Approximate values from a learned model for known or invented materials

| compound | symmetry | system | theory | remark | result |
|---|---|---|---|---|---|
| interface between Ti3Pt5 and Ge(110) | - | - | ML-r²SCAN | - | interface energy 0.72 J/m2 |
| Pt2Si on 6H-SiC(0001) | - | - | ML-r2SCAN with HSE06 band edges | this method failed a lab check | n-SBH 1.54 eV |
| 1L-WSi2N4 in contact with Mg(0001) | - | - | ML-r2SCAN+rVV10 | - | unrelaxed separation energy per unit area 0.21 J/m2 |
| trigonal Ga2Ge3Mn2YbZr (0001) surface | P-3m1, no. 164 | - | ML-r²SCAN | - | workfunction 3.98 eV |
| CuHg2AlSe4 | I-4 | Er on Cu's site | ML-HSE | further charges may be stable; 4f levels left out | donor level (+/0) above E_v 0.86 eV |
| SrCu2Te2 | P-3m1 | - | ML-r2SCANh | - | ε_s 12.0 |
| cubic Ba3I3Sb | I4_132, no. 214 | - | ML-r2SCAN+rVV10 | - | electron band mass 0.56 m_e |
| amorphous (B2O3)0.54(La2O3)0.2(Al2O3)0.16(Nb2O5)0.1 | - | - | ML-r2SCAN with HSE06's shift | a learned potential made the glass; this method failed a lab check | estimated E_g (Tauc) 4.80 eV |
| crystalline TcW/amorphous ZrO2 | - | - | ML-r²SCAN | a learned potential made the glass; this method failed a lab check | EWF 4.09 eV |
| hexagonal GaIr2Mg3Y3 | P-62m, no. 189 | - | ML-GGA-PBEsol | - | modulus of rigidity 33.5 GPa |
| SrHf0.25Ti0.75O3/KTa0.25Nb0.75O3 on Ba0.5Ca0.5Sn0.75Ti0.25O3(001) | - | - | an ML model of a dielectric-dependent hybrid + SOC | this method failed a lab check | hole barrier from SrHf0.25Ti0.75O3 into KTa0.25Nb0.75O3 -0.02 eV |
| HfSi2O6 | Pbcn | (110) surface | ML-r²SCAN | - | VBM depth below vacuum 7.57 eV |